Surrogate-model predictions

indium gallium zinc oxide (space group P2/m), P–Mg defect pair (P_O–Mg_In), ordered arrangement of the alloy atoms by ML-predicted HSE06 → E_bind for Mg_In (q = -1) + P_O (q = -1) ⇌ (Mg_In-P_O) (q = -2) (energy released on pairing) -0.55 eV
elemental silicon, Te–Pd defect pair (Te_Si–Pd_Si) by ML-estimated HSE06 → E_bind for Fermi energy at the valence band edge (energy released on pairing) 0.44 eV
aluminium nitride, H–Nb defect pair (H_i–Nb_Al) by ML-HSE06 → E_bind for Nb_Al (q = +1) + H_i (q = -1) ⇌ (Nb_Al-H_i) (q = 0) (energy released on pairing) 1.55 eV
gallium mononitride, N–Li defect pair (N_i–Li_Ga) by ML-predicted HSE06 → E_bind for Li_Ga (q = 0) + N_i (q = +1) ⇌ (Li_Ga-N_i) (q = +1) (energy released on pairing) 3.47 eV
beta-gallium sesquioxide (space group C2/m), Te–Mg defect pair (Te_O–Mg_Ga) by surrogate HSE06 → E_bind for Mg_Ga (q = -1) + Te_O (q = +4) ⇌ (Mg_Ga-Te_O) (q = +3) (energy released on pairing) 2.2 eV
sinoite (disilicon dinitride oxide), Ti–C defect pair (Ti_Si–C_N) by ML-predicted HSE06 → E_bind for neutral defects (energy released on pairing) -0.26 eV
monoclinic ZrO2 (space group P21/c), vacancy of O next to interstitial K by ML-estimated HSE06 → E_bind for Va_O (q = 0) + K_i (q = +1) ⇌ (Va_O-K_i) (q = +1) (energy released on pairing) 0.59 eV
zinc monoxide, C–vacancy defect pair (C_i–Va_O) by surrogate HSE06 → E_bind for Va_O (q = +2) + C_i (q = +2) ⇌ (Va_O-C_i) (q = +4) (energy released on pairing) -1.33 eV
gallium monophosphide, N–Fe defect pair (N_P–Fe_Ga) by ML-predicted HSE06 → E_bind for Fermi energy at the valence band edge (energy released on pairing) 0.21 eV
alpha-SnO (space group P4/nmm), Si on O's site next to Ti on Sn's site by ML-predicted HSE06 → E_bind for Si_O (q = 0) + Ti_Sn (q = 0) ⇌ (Si_O-Ti_Sn) (q = 0) (energy released on pairing) 0.22 eV
hafnium(IV) silicate (space group I41/amd), vacancy–C defect pair (Va_O–C_O) by ML-predicted HSE06 → E_bind for C_O (q = +1) + Va_O (q = +2) ⇌ (C_O-Va_O) (q = +3) (energy released on pairing) 0.57 eV
rutile tin(IV) oxide, Ca–Al defect pair (Ca_Sn–Al_Sn) by surrogate HSE06 → E_bind for Fermi energy at the conduction band edge (energy released on pairing) -0.71 eV
wurtzite beryllium monoxide (space group P63mc), Li–C defect pair (Li_Be–C_O) by ML-estimated HSE06 → E_bind for C_O (q = +1) + Li_Be (q = -1) ⇌ (C_O-Li_Be) (q = 0) (energy released on pairing) 1.32 eV
bixbyite diindium trioxide (space group Ia-3), S–N defect pair (S_O–N_O) by ML-predicted HSE06 → E_bind for N_O (q = +1) + S_O (q = +2) ⇌ (N_O-S_O) (q = +3) (energy released on pairing) 1.53 eV
corundum (aluminum(III) oxide), Cu–Ba defect pair (Cu_i–Ba_Al) by ML-estimated HSE06 → E_bind for Ba_Al (q = 0) + Cu_i (q = +2) ⇌ (Ba_Al-Cu_i) (q = +2) (energy released on pairing) 0.95 eV
zinc-blende GaSb (space group F-43m), Ag on Ga's site next to P on Sb's site by surrogate HSE06 → E_bind for Ag_Ga (q = -2) + P_Sb (q = 0) ⇌ (Ag_Ga-P_Sb) (q = -2) (energy released on pairing) 0.24 eV